Estimated by a model fitted to DFT

film of PbTe(111) [Fm-3m] on BiSe2(10-1) [C2/m] by estimated r2SCAN+rVV10 → work of separation per unit area 0.5 J/m^2
film of LaCu2(0001) [P6/mmm] on SrMg(110) [Pm-3m] by estimated r2SCAN+rVV10 → work of separation per unit area 2.02 J/m^2
Cmcm Fe3Al2Si4(021) on Fddd Ag2SeO4(111) by estimated r2SCAN+rVV10 (remark: this method failed a lab check: work of separation) → work of separation per unit area 2.09 J/m^2
film of Fe4N(111) [Pm-3m] on LaH2(111) [Fm-3m] by estimated r2SCAN+rVV10 → work of separation per unit area 2.15 J/m^2
P21 Te2O5(001) on C2/c Ta2O5(100) by estimated r2SCAN+rVV10 → work of separation per unit area 1.22 J/m^2
film of SrMg(100) [Pm-3m] on Pb2OClF(010) [Cmme] by estimated r2SCAN+rVV10 (remark: this method failed a lab check: work of separation) → work of separation per unit area 0.75 J/m^2
film of NiSb(0001) [P63/mmc] on ErAs(100) [Fm-3m] by estimated r2SCAN+rVV10 → work of separation per unit area 2.03 J/m^2
film of LiTl(110) [Pm-3m] on Pt(111) [Fm-3m] by estimated r2SCAN+rVV10 → work of separation per unit area 3.16 J/m^2
film of LaFeO3(100) [Pnma] on CaSnO3(001) [Pnma] by estimated r2SCAN+rVV10 → work of separation per unit area 3.02 J/m^2
film of Pd2B(101) [Pnnm] on Al5C3N(0001) [P63/mmc] by estimated r2SCAN+rVV10 (remark: this method failed a lab check: work of separation) → work of separation per unit area 1.62 J/m^2
film of TiSi2(010) [Cmcm] on LuS(100) [Fm-3m] by estimated r2SCAN+rVV10 → work of separation per unit area 2.06 J/m^2
film of BaF2(110) [Fm-3m] on LuTaO4(11-1) [P2/c] by estimated r2SCAN+rVV10 → work of separation per unit area 0.67 J/m^2
film of VB2(10-12) [P6/mmm] on Sc2C(0001) [P-3m1] by estimated r2SCAN+rVV10 → work of separation per unit area 3.49 J/m^2
Rh(111)/MoB2(10−14) interface by estimated r2SCAN+rVV10 (remark: this method has passed no lab check, and failed one on pairs that react) → interface separation energy 4.34 J/m^2
film of IrO2(110) [P42/mnm] on PrHg(110) [Pm-3m] by estimated r2SCAN+rVV10 → work of separation per unit area 3.9 J/m^2
film of Ti(0001) [P63/mmc] on YB2(10-11) [P6/mmm] by estimated r2SCAN+rVV10 → work of separation per unit area 3.56 J/m^2
film of PbBr2(100) [Pnma] on SrSi6N8(100) [Imm2] by estimated r2SCAN+rVV10 → work of separation per unit area 1.28 J/m^2
film of FePt(001) [P4/mmm] on SmSI(0001) [R-3m] by estimated r2SCAN+rVV10 (remark: this method failed a lab check: work of separation) → work of separation per unit area 0.85 J/m^2
Fm-3m Pb(100) on P21/m TaS3(10-2) by estimated r2SCAN+rVV10 → work of separation per unit area 0.36 J/m^2
film of Sn(100) [I41/amd] on InGaSb2(100) [P-4m2] [zincblende (110)] by estimated r2SCAN+rVV10 (remark: this method failed a lab check: work of separation) → work of separation per unit area 0.78 J/m^2
film of ZnSnO3(11-20) [R3c] on LaGaO3(001) [Pnma] by estimated r2SCAN+rVV10 → work of separation per unit area 2.94 J/m^2
film of InGaO3(0001) [P63/mmc] on Ag2SeO4(001) [Fddd] by estimated r2SCAN+rVV10 → work of separation per unit area 1.05 J/m^2
film of LiGa(111) [Fd-3m] on ZrSi2(021) [Cmcm] by estimated r2SCAN+rVV10 → work of separation per unit area 1.19 J/m^2
film of NdCuS2(001) [P21/c] on ZrO2(111) [Fm-3m] by estimated r2SCAN+rVV10 → work of separation per unit area 0.84 J/m^2
I4/m Ti5Te4(110) on Pm-3m TmMg(100) by estimated r2SCAN+rVV10 → work of separation per unit area 1.78 J/m^2
film of Ho(0001) [P63/mmc] on K2SiF6(111) [Fm-3m] by estimated r2SCAN+rVV10 (remark: this method failed a lab check: work of separation) → work of separation per unit area 0.42 J/m^2
film of NiB(010) [Cmcm] on PrCd(110) [Pm-3m] by estimated r2SCAN+rVV10 → work of separation per unit area 2.59 J/m^2
film of LaRh(010) [Cmcm] on ZnS(10-10) [P63mc] [4H polytype] by estimated r2SCAN+rVV10 (remark: this method failed a lab check: work of separation) → work of separation per unit area 1.42 J/m^2
film of Pd7Se4(100) [P21212] on Ta2Se(001) [P4/nmm] by estimated r2SCAN+rVV10 → work of separation per unit area 0.9 J/m^2
film of BaMoO3(100) [Pm-3m] on As2Te3(001) [C2/m] by estimated r2SCAN+rVV10 (remark: this method failed a lab check: work of separation) → work of separation per unit area 0.91 J/m^2
Fe(110)/zinc blende-structured BN(110) interface by estimated r2SCAN+rVV10 (remark: this method failed its lab check) → interface separation energy 2.52 J/m^2
film of Cu2SnTe3(121) [Imm2] on SrO(100) [Fm-3m] by estimated r2SCAN+rVV10 (remark: this method failed a lab check: work of separation) → work of separation per unit area 0.46 J/m^2